Surrogate-model predictions

tetragonal NbRu(110) covered by cubic LaPd3(100) was studied in surrogate r2SCAN+rVV10, where its work of separation equals 4.3 J/m². cubic Cu3VSe4(100) covered by orthorhombic Cr3C2(001) was studied in surrogate r2SCAN+rVV10 (remark: this method failed a lab check: work of separation), where its work of separation equals 1.8 J/m². Within surrogate r2SCAN+rVV10, Al(111) on Nb2C(0001) (anti-CdI2 structure) (remark: this method has passed no lab check, and failed one on pairs that react) is found to have a work of separation of 3.9 J/m². tetragonal CuInS2(101) covered by cubic Cs(110) was studied in surrogate r2SCAN+rVV10 (remark: this method failed a lab check: work of separation), where its work of separation equals 1.1 J/m². monoclinic Ba2TiO4(010) covered by orthorhombic AlGaN2(010) [wurtzite (10-10)] was studied in surrogate r2SCAN+rVV10, where its work of separation equals 1.1 J/m². Within surrogate r2SCAN+rVV10, hexagonal Cd(10-11) covered by orthorhombic Ag3Sn(001) is found to have a work of separation of 1.4 J/m². hexagonal Co(0001) covered by tetragonal MoSi2(110) was studied in surrogate r2SCAN+rVV10, where its work of separation equals 4.2 J/m². cubic NbRh3(100) covered by TaN(11-20) [P-62m] was studied in surrogate r2SCAN+rVV10, where its work of separation equals 3.7 J/m². cubic NaCl(110) covered by hexagonal WSe2(0001) was studied in surrogate r2SCAN+rVV10, where its work of separation equals 0.2 J/m². hexagonal Ti3SiC2(0001) covered by cubic Ir(111) was studied in surrogate r2SCAN+rVV10, where its work of separation equals 6.3 J/m². orthorhombic ZrTe5(010) covered by hexagonal ScTe(10-10) was studied in surrogate r2SCAN+rVV10, where its work of separation equals 0.5 J/m². Within surrogate r2SCAN+rVV10, rhombohedral La2GeI2(0001) covered by cubic CdTe(111)B is found to have a work of separation of 0.2 J/m². Within surrogate r2SCAN+rVV10, 4H SiC(10-10) on Imma BaPbO3(110) is found to have a work of separation of 2.8 J/m². Within surrogate r2SCAN+rVV10, trigonal IrGe4(10-11) covered by tetragonal WB(112) is found to have a work of separation of 2.6 J/m². Within surrogate r2SCAN+rVV10, cubic Ca(111) covered by orthorhombic Hf3AlN(001) is found to have a work of separation of 1.7 J/m². cubic NdTe(100) covered by cubic Pt(100) was studied in surrogate r2SCAN+rVV10, where its work of separation equals 3.2 J/m². Within surrogate r2SCAN+rVV10, tetragonal BaS3(001) covered by cubic BAs(100) is found to have a work of separation of 1.1 J/m². hexagonal Os(10-10) covered by tetragonal CoPt(101) was studied in surrogate r2SCAN+rVV10, where its work of separation equals 4.4 J/m². rhombohedral RbLaS2(10-14) covered by cubic V(100) was studied in surrogate r2SCAN+rVV10 (remark: this method failed a lab check: work of separation), where its work of separation equals 1.2 J/m². Within surrogate r2SCAN+rVV10, tetragonal TiAlN2(001) [rock salt (100)] covered by hexagonal Mg(10-10) is found to have a work of separation of 1.3 J/m². Within surrogate r2SCAN+rVV10, orthorhombic Na2S5(011) covered by orthorhombic ZnSb(100) is found to have a work of separation of 0.2 J/m². orthorhombic BeAl2O4(100) covered by tetragonal Zr2Si(101) was studied in surrogate r2SCAN+rVV10 (remark: this method failed a lab check: work of separation), where its work of separation equals 2.4 J/m². Within surrogate r2SCAN+rVV10, tetragonal ZnGa2Se4(100) covered by tetragonal BiOBr(001) is found to have a work of separation of 0.2 J/m². Within surrogate r2SCAN+rVV10, Pnma HfSi(110) on Pm-3n Nb3Te(110) is found to have a work of separation of 4.5 J/m². Within surrogate r2SCAN+rVV10, cubic ZnSe(110) covered by cubic KCl(100) is found to have a work of separation of 0.2 J/m².